Machine-learning estimates, not calculations

Calculations on Y on La's site next to interstitial Ni in hexagonal La2O3 (P-3m1) with ML-predicted HSE06 yield an E_b for neutral pair from neutral constituents (energy released on pairing) of 0.28 eV.